Surrogate-model predictions

| crystal | symmetry | case | theory | remark | result |
|---|---|---|---|---|---|
| theta-Al2O3 | - | magnesium–arsenic defect pair (Mg_Al–As_O) | ML-HSE06 hybrid DFT | shallow levels aren't counted | ε(1-/0) − Ev 3.14 eV |
| ZnO | - | As_i diffusion, charge state -1 | ML-r2SCAN meta-GGA | - | migration barrier 1.01 eV |
| bixbyite In2O3 | - | chlorine–sulfur defect pair (Cl_i–S_O) | surrogate HSE06 hybrid DFT | - | binding energy of the complex (isolated defects minus complex) for Fermi level at the conduction band minimum 0.24 eV |
| anatase TiO2 | I41/amd | zinc–chlorine defect pair (Zn_Ti–Cl_O) | estimated HSE06 hybrid DFT | - | binding energy of the complex (isolated defects minus complex) for Fermi level in the middle of the gap 0.85 eV |
| monoclinic ZrO2 | P21/c | Ta on Zr's site next to Ti on Zr's site | estimated HSE06 hybrid DFT | shallow levels aren't counted | ε(2-/1-) − Ev 5.14 eV |
| beta-Ga2O3 | C2/m | N on O's site next to Ta on Ga's site | ML-HSE06 hybrid DFT | - | binding energy of the complex (isolated defects minus complex) for Fermi level in the middle of the gap 0.88 eV |
| diamond cubic Si | Fd-3m | Ag on Si's site next to Re on Si's site | ML-predicted HSE06 hybrid DFT | shallow levels aren't counted | ε(0/1+) − Ev 0.66 eV |
| β-Si3N4 | - | tin–cadmium defect pair (Sn_Si–Cd_Si) | ML-HSE06 hybrid DFT | - | binding energy of the complex (isolated defects minus complex) for Cd_Si²⁻ + Sn_Si²⁻ -> (Cd_Si-Sn_Si)⁴⁻ -1.47 eV |
| 4H-SiC | - | chlorine–silicon defect pair (Cl_i–Si_C) | surrogate HSE06 hybrid DFT | - | binding energy of the complex (isolated defects minus complex) for Si_C¹⁺ + Cl_i¹⁺ + h⁺ -> (Si_C-Cl_i)³⁺ 1.05 eV |
| monoclinic HfO2 | - | titanium–silver defect pair (Ti_Hf–Ag_Hf) | estimated HSE06 hybrid DFT | shallow levels aren't counted | ε(1-/0) − Ev 0.84 eV |
| AlN | - | tin–silicon defect pair (Sn_Al–Si_N) | ML-estimated HSE06 hybrid DFT | - | binding energy of the complex (isolated defects minus complex) for Si_N¹⁺ + Sn_Al¹⁺ -> (Si_N-Sn_Al)²⁺ 0.06 eV |
| bulk 2H-MoS2 | - | Nb_i diffusion, charge state +2 | surrogate r2SCAN meta-GGA | - | migration barrier 1.56 eV |
| MgO | - | oxygen–phosphorus defect pair (O_i–P_Mg) | estimated HSE06 hybrid DFT | shallow levels aren't counted | Ec − ε(3-/1-) 0.32 eV |
| zinc-blende ZnS | F-43m | cobalt–tantalum defect pair (Co_i–Ta_Zn) | ML-HSE06 hybrid DFT | - | binding energy of the complex (isolated defects minus complex) for Ta_Zn¹⁻ + Co_i¹⁺ -> (Ta_Zn-Co_i)⁰ 1.01 eV |
| Ge | - | Br_i diffusion, charge state -1 | ML-r2SCAN meta-GGA | - | migration barrier 1.17 eV |
| tetragonal TiSrO3 | - | niobium–indium defect pair (Nb_Sr–In_Sr) | ML-predicted HSE06 hybrid DFT | - | binding energy of the complex (isolated defects minus complex) for In_Sr¹⁺ + Nb_Sr¹⁺ -> (In_Sr-Nb_Sr)²⁺ 0 eV |
| ZnSe | - | titanium–aluminum defect pair (Ti_Zn–Al_Zn) | surrogate HSE06 hybrid DFT | - | binding energy of the complex (isolated defects minus complex) for Fermi level in the middle of the gap -0.26 eV |
| α-quartz SiO2 | P3221 | interstitial Cu next to interstitial Li | ML-HSE06 hybrid DFT | - | binding energy of the complex (isolated defects minus complex) for Cu_i²⁺ + Li_i¹⁺ -> (Cu_i-Li_i)³⁺ -1.48 eV |
| ZnGaInO4 | P2/m | gallium–boron defect pair (Ga_In–B_Ga), ordered alloy phase | ML-HSE06 hybrid DFT | - | binding energy of the complex (isolated defects minus complex) for neutral pair from neutral constituents 0.02 eV |
| diamond (C) | - | copper–calcium defect pair (Cu_i–Ca_C) | surrogate HSE06 hybrid DFT | - | binding energy of the complex (isolated defects minus complex) for Ca_C⁰ + Cu_i¹⁺ -> (Ca_C-Cu_i)¹⁺ 2.73 eV |
| GaN | - | vacancy–yttrium defect pair (V_N–Y_Ga) | ML-estimated HSE06 hybrid DFT | - | binding energy of the complex (isolated defects minus complex) for neutral pair from neutral constituents 0.85 eV |
| Sc2O3 | Ia-3 | B migration by the interstitial mechanism, bixbyite, charge -1 | ML-predicted r2SCAN meta-GGA | - | migration barrier 2.09 eV |
| CoSi2 | Fm-3m | P migration by the vacancy mechanism, fluorite-type, on Co's site, paired with a vacancy of Co | ML-r2SCAN meta-GGA | - | migration barrier 3.16 eV |
| GaAs | - | fluorine–vacancy defect pair (F_i–V_Ga) | surrogate HSE06 hybrid DFT | - | binding energy of the complex (isolated defects minus complex) for Fermi level in the middle of the gap 0.64 eV |